Estimated by a model fitted to DFT

formula	method	remark	work of separation [J m-2]
P63/mmc Ti(10-11) on Aem2 Bi2TeO5(100)	surrogate r²SCAN+rVV10	this method failed a lab check: work of separation	5.17
Pnnm Pd2B(110) on I-42d CuAlSe2(101)	surrogate r²SCAN+rVV10	this method failed a lab check: work of separation	1.15
P63/mmc Co(10-10) on P21/c Co2Al9(101)	surrogate r²SCAN+rVV10	-	3.82
Pm-3m CoGa(110) on Ia-3 Sc2O3(110)	surrogate r²SCAN+rVV10	this method failed a lab check: work of separation	0.98